Estimates for ideal, clean interfaces

{"compound": "HfO2 (001) (Pbca) on a tetragonal Ca2ZnN2 (001) substrate", "method": "ML-r2SCAN+rVV10", "W_sep [J/m^2]": 1.59}
{"compound": "I4/mmm TiH2(101) on Pm-3m NbRh3(100)", "method": "ML-r2SCAN+rVV10", "W_sep [J/m^2]": 3.92}
{"compound": "α-Al (111) on a cubic CsF (110) substrate", "method": "ML-r2SCAN+rVV10", "remark": "this method failed a lab check: work of separation", "W_sep [J/m^2]": 0.64}
{"compound": "L12 NbRh3 (100) on an orthorhombic SrBi2Ta2O9 (100) substrate", "method": "ML-r2SCAN+rVV10", "remark": "this method failed a lab check: work of separation", "W_sep [J/m^2]": 3.09}
{"compound": "Pd (111) bonded to TaN-terminated Ta2N (−12−11)", "method": "ML-r2SCAN+rVV10", "remark": "this method has passed no lab check, and failed one on pairs that react", "W_sep [J/m^2]": 4.57}
{"compound": "fcc Cu (111) on an α-Th (100) substrate", "method": "ML-r2SCAN+rVV10", "W_sep [J/m^2]": 2.87}
{"compound": "hexagonal MoN (10-10) on a cubic SrZrO3 (100) substrate", "method": "ML-r2SCAN+rVV10", "remark": "this method failed a lab check: work of separation", "W_sep [J/m^2]": 2.18}
{"compound": "P-3m1 MgI2(0001) on P3121 Se(10-10)", "method": "ML-r2SCAN+rVV10", "W_sep [J/m^2]": 0.16}
{"compound": "tetragonal WB (112) on a tetragonal Mo2N (001) substrate", "method": "ML-r2SCAN+rVV10", "W_sep [J/m^2]": 4.24}
{"compound": "NaCl-type InTe (100) on a trigonal Ti6O (10-10) substrate", "method": "ML-r2SCAN+rVV10", "W_sep [J/m^2]": 2.33}
{"compound": "cubic LiZn (111) on a cubic PbSe (111) substrate", "method": "ML-r2SCAN+rVV10", "remark": "this method failed a lab check: work of separation", "W_sep [J/m^2]": 1.25}
{"compound": "cubic LaSb (100) on a trigonal Te (10-10) substrate", "method": "ML-r2SCAN+rVV10", "remark": "this method failed a lab check: work of separation", "W_sep [J/m^2]": 0.69}
{"compound": "Ca (001) bonded to TaN-terminated Ta2N (10−11)", "method": "ML-r2SCAN+rVV10", "remark": "this method has passed no lab check, and failed one on pairs that react", "W_sep [J/m^2]": 1.91}
{"compound": "P63/mmc Ta2GaC(0001) on P63/mmc Cd(0001)", "method": "ML-r2SCAN+rVV10", "W_sep [J/m^2]": 3.38}
{"compound": "α-SrTa2O6 (100) on a cubic ZnS (110) substrate", "method": "ML-r2SCAN+rVV10", "W_sep [J/m^2]": 1}
{"compound": "Cu (001) bonded to HfN (001)", "method": "ML-r2SCAN+rVV10", "remark": "this method has passed no lab check, and failed one on pairs that react", "W_sep [J/m^2]": 2.74}
{"compound": "TaN (11-20) (P-62m) on a cubic HfPdSn (100) substrate", "method": "ML-r2SCAN+rVV10", "remark": "this method failed a lab check: work of separation", "W_sep [J/m^2]": 2.6}
{"compound": "orthorhombic VB (001) on a CaCu5-type ThIr5 (11-21) substrate", "method": "ML-r2SCAN+rVV10", "W_sep [J/m^2]": 5.48}
{"compound": "cubic LuRh2 (100) on a hexagonal Ho (10-10) substrate", "method": "ML-r2SCAN+rVV10", "W_sep [J/m^2]": 3.91}
{"compound": "MAX-phase Zr2InN (0001) on a hexagonal Ru2B3 (10-12) substrate", "method": "ML-r2SCAN+rVV10", "W_sep [J/m^2]": 4.83}
{"compound": "tetragonal Pd4Se (110) on a cubic Laves phase YPt2 (100) substrate", "method": "ML-r2SCAN+rVV10", "W_sep [J/m^2]": 4.22}
{"compound": "D8m W5Si3 (101) on an orthorhombic perovskite YScO3 (110) substrate", "method": "ML-r2SCAN+rVV10", "remark": "this method failed a lab check: work of separation", "W_sep [J/m^2]": 1.96}
{"compound": "P42/mnm IrO2(100) on P-3m1 CaMg2As2(0001)", "method": "ML-r2SCAN+rVV10", "remark": "this method failed a lab check: work of separation", "W_sep [J/m^2]": 1.55}
{"compound": "face-centered cubic Ag (111) on a cubic Yb (111) substrate", "method": "ML-r2SCAN+rVV10", "W_sep [J/m^2]": 2.16}